Output of a DFT surrogate (not calculations).

[ML-r2SCAN+rVV10 shifted to the HSE06 gap] C22H26Br2CuN2O4 (P-1): direct absorption onset at α = 10 μm⁻¹ = 4.5 eV
[ML-r2SCAN+rVV10 shifted to the HSE06 gap] Ag4Br3ClF20 (P-1): direct absorption onset at α = 10 μm⁻¹ = 2.0 eV